Rough figures, taken from calculations and perturbed at random

m-HfO2, Mg on the Hf sublattice immediately neighbouring Mg at a site normally held by Hf / approximate HSE06 (remark: the host may rearrange around Mg_Hf–Mg_Hf(+1); a lower state of Mg_Hf–Mg_Hf(+1) may be missing; the host may rearrange around Mg_Hf(+1)) / binding energy (positive if they attract) (Mg_Hf(0) + Mg_Hf(+1) → Mg_Hf–Mg_Hf(+1)): 0.69 eV
α-Al2O3, Mg_Al-Mg_Al complex / approximate HSE06 / binding energy (positive if they attract) (between neutral defects): -0.21 eV